Crystal	Symmetry	System	Method	Remark	Result
a-Co-Sc-Zr (11 at.% Sc and 7 at.% Zr, balance Co)	-	-	ML-r²SCAN	a learned potential made the glass; the modulus is about 15% above a fully relaxed glass's	E-modulus 129 GPa
H₃As₇O₉	P-1	(001) surface plane	ML-r²SCAN	-	surface formation energy 0.07 J/m2
Al₇BN₈	Cm	Al vacancy diffusion, ion charge: 3, path: the easiest	ML-r2SCAN on a learned potential's paths	-	barrier height for migration 1.90 eV
AlTa₃N₆	P2₁/c	(10-1) surface plane	ML-r²SCAN	-	surface formation energy 1.36 J/m2
Ti₇AlC₂	Fm-3m	-	ML-r²SCAN	-	E_form -0.49 eV/atom
ScTi₅Ru₆	Immm	(130) surface plane	an ML model of the study of adsorption in HSE06+D4 (starting from r2SCAN+rVV10's structures)	-	HSE06+D4 adsorption energy of oxygen -2.17 eV
non-crystalline MgAlON (41.1 at.% Mg, 10.9 at.% Al, 28.8 at.% O and 19.2 at.% N)	-	-	ML-r2SCAN+rVV10	a learned potential made the glass	energy of formation -2.03 eV/atom
Co₁₃Ta₁₂N₁₁	R32	-	ML-r²SCAN	-	E_form -0.70 eV/atom
Cu₂InGaO₄	P-3m1	(01-12) surface plane, from the bulk band edges	ML-HSE06	-	IP 5.51 eV
cubic TiC(100) on an orthorhombic SrCaSi(100) substrate	-	-	ML-r2SCAN+rVV10 with HSE06 band edges	this method failed a lab check	barrier height Φ_Bn 0.78 eV
Zn0.875Mg0.125Te/MgSe0.375Te0.625 on GaSb(001)	-	-	ML-HSE06 + SOC	this method failed a lab check	barrier height for holes going from Zn₀.₈₇₅Mg₀.₁₂₅Te to MgSe₀.₃₇₅Te₀.₆₂₅ 0.74 eV
non-crystalline zinc gallium aluminum tin oxide (Ga/(Zn+Ga+Al+Sn) = 0.35, Al/(Zn+Ga+Al+Sn) = 0.09, Sn/(Zn+Ga+Al+Sn) = 0.08)	-	-	ML-r2SCAN+rVV10	a learned potential made the glass	E-modulus 105 GPa